Wherever a method is named below, the value is a machine-learned estimate of what it would give, not a calculation or measurement. Some random noise has been added.

The pairwise binding energy obtained with ML-estimated HSE06 for the 1NN complex of the Sb vacancy with one Cr atom in place of a host Ga atom in GaSb (remark: all defects neutral) is 1.3 eV.
For the nearest-neighbour pair of Cl at a site normally held by O and a single Fe interstitial in orthorhombic Si2N2O, we find the ML-estimated HSE06 binding energy (cost of moving the two defects far apart, all species neutral) to be about 0.0 eV.
Based on ML-estimated HSE06, the pair binding energy (neutral charge states, negative if unbound) for a substitutional Fe atom adjacent to an interstitial S atom in germanium is estimated at about 0.9 eV.
For a substitutional S atom at the interface of TaB2 (AlB2 type) on Si(110) (remark: an idealized interface), the bulk-to-interface segregation energy expected from ML-estimated r2SCAN is about -3.4 eV.
Question: For the Pt interstitial and F substituting for Si in adjacent positions in the silicon lattice, what is the association energy (energy released on pairing, with all species neutral) in ML-estimated HSE06? Answer: about 3.0 eV.
Within the ML-estimated HSE06 approximation, the pair dissociation energy (energy needed to split the neutral pair into isolated neutral defects) for a complex of the Si_O substitutional defect and an extra Fe atom between lattice sites at nearest-neighbour separation in La2O3 takes the value 3.0 eV.
We consider an extra vanadium atom between lattice sites with Ga substituting for Al as its nearest neighbour in zinc-blende AlAs, for which the ML-estimated HSE06 binding energy (energy released when two neutral defects form a neutral pair) is 0.77 eV.
At the ML-estimated r2SCAN+rVV10 level, the relaxed work of separation for a layer of Cr(110) on a substrate of MgO(110) (rock salt structure) with N at 8.0 atoms per nm² sandwiched between them (remark: this method failed a lab check: a work of adhesion's change between two substrates) is about 1.49 J/m2.
Result for Br occupying one O site in the first coordination shell of vanadium substituting for Sc in bixbyite Sc2O3 (remark: all defects neutral), ML-estimated HSE06 level, defect-defect binding energy: 0.0 eV.
With the ML-estimated HSE06 functional, the neutral-pair binding energy (positive when the pair is more stable than its separate neutral parts) for the 1NN complex of the Li interstitial with Cr at an interstitial site in Si (Fd-3m) works out to 1.0 eV.
